tetragonal K2CaCdAs2 in P-4m2 by ML-r²SCAN+rVV10 -> hole effective mass in the ab plane 0.98 mₑ
tetragonal Be(BH4)2 in I4_122 by ML-r2SCAN -> hole effective mass in the ab plane 2.77 mₑ
rhombohedral Na2SrAg2Sb2 in R-3m by ML-r²SCAN+rVV10 -> hole effective mass in the ab plane 0.152 mₑ
tetragonal Rb2PtBrCl5 in I4mm by ML-r²SCAN+rVV10 -> hole effective mass in the ab plane 2.75 mₑ
tetragonal SrCaNi2F8 in I-4 by ML-r2SCAN -> hole effective mass in the ab plane 18.7 mₑ
tetragonal Zn2Ge3 in P-4c2 by ML-r2SCAN -> hole effective mass in the ab plane 0.32 mₑ
tetragonal Li3La3Y4Cr6O30 in I-4m2 by ML-r2SCAN -> hole effective mass in the ab plane 8.0 mₑ
CsTlSnF6 in P-31c by ML-r2SCAN -> hole effective mass in the ab plane 7.2 mₑ
Rb2NaSbBr6 in P-3m1 by ML-r²SCAN+rVV10 -> hole effective mass in the ab plane 2.80 mₑ
rhombohedral Ba2AlOsO6 in R-3m by ML-r²SCAN+U -> hole effective mass in the ab plane 4.0 mₑ
Ba2YO3F in P4/nmm by ML-r2SCAN -> hole effective mass in the ab plane 1.34 mₑ
tetragonal Rb2CoF4 in I4/mmm by ML-r²SCAN+U -> hole effective mass in the ab plane 23.8 mₑ
tetragonal Zr2Ni2GaSb in I-42d by ML-r2SCAN -> hole effective mass in the ab plane 1.24 mₑ
tetragonal Na2CaPuF8 in I-4m2 by ML-r²SCAN+U -> hole effective mass in the ab plane 13.2 mₑ
rhombohedral MgSe in R-3m by ML-r²SCAN+rVV10 -> hole effective mass in the ab plane 2.54 mₑ
tetragonal Li2WF6 in P4_2/mnm by ML-r²SCAN+U -> hole effective mass in the ab plane 8.9 mₑ
rhombohedral Er2Zn(SeO3)2 in R-3m by ML-r2SCAN -> hole effective mass in the ab plane 1.78 mₑ
Tl4O4(AsO4)Br in P42/m by ML-r2SCAN -> hole effective mass in the ab plane 5.3 mₑ
tetragonal Zr2LuO4 in P4_122 by ML-r²SCAN+U -> hole effective mass in the ab plane 5.2 mₑ
rhombohedral SiGaPN4 in R3 by ML-r2SCAN -> hole effective mass in the ab plane 2.19 mₑ
rhombohedral Sr8Ga4WS3O24 in R-3 by ML-r²SCAN+U -> hole effective mass in the ab plane 4.6 mₑ
KPrO2 in R-3m by ML-r²SCAN+rVV10 -> hole effective mass in the ab plane 1.95 mₑ
rhombohedral CsNaSnF6 in R3m by ML-r2SCAN -> hole effective mass in the ab plane 20.9 mₑ
trigonal LiScVBr6 in P-31c by ML-r²SCAN+U -> hole effective mass in the ab plane 18.2 mₑ